Surrogate-model predictions

Q: What does surrogate r2SCAN+rVV10 give for Pm-3m Fe4N(100) on Fd-3m YRh2(111)?
A: The interfacial work of separation is 3.48 J/m².

Q: What does surrogate r2SCAN+rVV10 give for Co2MnSi(110) covered by V3Ge(110)?
A: The interfacial work of separation is 4.77 J/m².

Q: What does surrogate r2SCAN+rVV10 give for Ba2ZrO4(001) covered by TlCl(110)?
A: The interfacial work of separation is 0.59 J/m².

Task: estimate the surrogate r2SCAN+rVV10 result for BaGeF6(01-12) covered by Mo3Te4(10-11) (remark: this method failed a lab check: work of separation).
Answer: interfacial work of separation 0.33 J/m²

Task: estimate the surrogate r2SCAN+rVV10 result for ZrSi2(010) covered by CuAu3(100).
Answer: interfacial work of separation 3.15 J/m²

Task: estimate the surrogate r2SCAN+rVV10 result for the B-terminated ScB2(11−21)/Y(0001) interface (remark: this method has passed no lab check, and failed one on pairs that react).
Answer: interfacial work of separation 3.85 J/m²

Q: What does surrogate r2SCAN+rVV10 give for La2O2Te(102) covered by SrTl(100) (remark: this method failed a lab check: work of separation)?
A: The interfacial work of separation is 0.74 J/m².

Task: estimate the surrogate r2SCAN+rVV10 result for WB(001) covered by MgCu2(100).
Answer: interfacial work of separation 3.24 J/m²

Q: What does surrogate r2SCAN+rVV10 give for cubic PbTiO3(100) covered by tetragonal YSi2(001) (remark: this method failed a lab check: work of separation)?
A: The interfacial work of separation is 1.5 J/m².

Task: estimate the surrogate r2SCAN+rVV10 result for Ti2GaC(10-10) covered by Os(0001).
Answer: interfacial work of separation 2.71 J/m²

Task: estimate the surrogate r2SCAN+rVV10 result for Th(111) covered by ScNi2(111).
Answer: interfacial work of separation 3.72 J/m²

Q: What does surrogate r2SCAN+rVV10 give for BaHI(001) covered by Er(10-11) (remark: this method failed a lab check: work of separation)?
A: The interfacial work of separation is 0.6 J/m².